largely disordered Hf3Ca on amorphous HfO2 | ML-r2SCAN (remark: a learned potential made the glass) | unrelaxed work of separation: 4.07 J m-2
Ti3Ag/amorphous HfSiO4 interface | ML-r2SCAN (remark: a learned potential made the glass) | unrelaxed work of separation: 1.89 J m-2
crystalline Sn3Zn/amorphous HfO2 interface | ML-r2SCAN (remark: a learned potential made the glass) | unrelaxed work of separation: 0.58 J m-2
Bi3W/amorphous HfSiO4 interface, with 7 interfacial O atoms per nm² | ML-r2SCAN (remark: a learned potential made the glass) | unrelaxed work of separation: 1.36 J m-2
crystalline Pt3Pd/amorphous HfSiO4 interface, with 2 interfacial O atoms per nm² | ML-r2SCAN (remark: a learned potential made the glass) | unrelaxed work of separation: 1.00 J m-2
crystalline HfAlN2 on amorphous ZrO2 with 4.5 O/nm² between them | ML-r2SCAN (remark: a learned potential made the glass) | unrelaxed work of separation: 5.41 J m-2
largely disordered AlAu on amorphous HfO2 | ML-r2SCAN (remark: a learned potential made the glass) | unrelaxed work of separation: 2.27 J m-2
HfSr/amorphous ZrO2 interface, with 4.5 interfacial O atoms per nm² | ML-r2SCAN (remark: a learned potential made the glass) | unrelaxed work of separation: 3.54 J m-2
crystalline RuW/amorphous HfO2 interface | ML-r2SCAN (remark: a learned potential made the glass) | unrelaxed work of separation: 2.66 J m-2
Ir3Mg/amorphous ZrO2 interface | ML-r2SCAN (remark: a learned potential made the glass) | unrelaxed work of separation: 2.82 J m-2
crystalline MoScC2/amorphous Al2O3 interface | ML-r2SCAN (remark: a learned potential made the glass) | unrelaxed work of separation: 1.81 J m-2
Sr3Ir/amorphous SiO2 interface | ML-r2SCAN (remark: a learned potential made the glass) | unrelaxed work of separation: 2.38 J m-2
Au3Zn/amorphous ZrO2 interface | ML-r2SCAN (remark: a learned potential made the glass) | unrelaxed work of separation: 0.90 J m-2
BePt/amorphous HfO2 interface | ML-r2SCAN (remark: a learned potential made the glass) | unrelaxed work of separation: 2.73 J m-2
AlPb/amorphous ZrO2 interface, with 7 interfacial O atoms per nm² | ML-r2SCAN (remark: a learned potential made the glass) | unrelaxed work of separation: 3.42 J m-2
crystalline Nb3Au/amorphous ZrO2 interface, with 2 interfacial O atoms per nm² | ML-r2SCAN (remark: a learned potential made the glass) | unrelaxed work of separation: 3.44 J m-2
crystalline NbTi/amorphous SiO2 interface | ML-r2SCAN (remark: a learned potential made the glass) | unrelaxed work of separation: 3.12 J m-2
largely disordered Sr/amorphous Al2O3 interface | ML-r2SCAN (remark: a learned potential made the glass) | unrelaxed work of separation: 2.88 J m-2
Hf3Si/amorphous ZrO2 interface | ML-r2SCAN (remark: a learned potential made the glass) | unrelaxed work of separation: 3.91 J m-2
AuCo on amorphous SiO2 | ML-r2SCAN (remark: a learned potential made the glass) | unrelaxed work of separation: 0.07 J m-2
W3Ni on amorphous HfO2 with 2 O/nm² between them | ML-r2SCAN (remark: a learned potential made the glass) | unrelaxed work of separation: 3.00 J m-2
crystalline Ni3Al/amorphous ZrO2 interface | ML-r2SCAN (remark: a learned potential made the glass) | unrelaxed work of separation: 1.83 J m-2
largely disordered Hf3Ir/amorphous ZrO2 interface, with 4.5 interfacial O atoms per nm² | ML-r2SCAN (remark: a learned potential made the glass) | unrelaxed work of separation: 4.41 J m-2
crystalline Tc3Mo/amorphous Al2O3 interface, with 2 interfacial O atoms per nm² | ML-r2SCAN (remark: a learned potential made the glass) | unrelaxed work of separation: 1.89 J m-2
crystalline Tc3Pt on amorphous ZrO2 with 7 O/nm² between them | ML-r2SCAN (remark: a learned potential made the glass) | unrelaxed work of separation: 2.35 J m-2
BaOs/amorphous Al2O3 interface | ML-r2SCAN (remark: a learned potential made the glass) | unrelaxed work of separation: 1.80 J m-2
La3Ti/amorphous SiO2 interface | ML-r2SCAN (remark: a learned potential made the glass) | unrelaxed work of separation: 2.94 J m-2
crystalline HfSi/amorphous ZrO2 interface | ML-r2SCAN (remark: a learned potential made the glass) | unrelaxed work of separation: 2.79 J m-2
crystalline Zr3Nb on amorphous ZrO2 | ML-r2SCAN (remark: a learned potential made the glass) | unrelaxed work of separation: 4.27 J m-2
crystalline CuIr/amorphous ZrO2 interface | ML-r2SCAN (remark: a learned potential made the glass) | unrelaxed work of separation: 1.37 J m-2
BaGa/amorphous HfO2 interface, with 2 interfacial O atoms per nm² | ML-r2SCAN (remark: a learned potential made the glass) | unrelaxed work of separation: 2.44 J m-2
TaMo/amorphous SiO2 interface | ML-r2SCAN (remark: a learned potential made the glass) | unrelaxed work of separation: 2.15 J m-2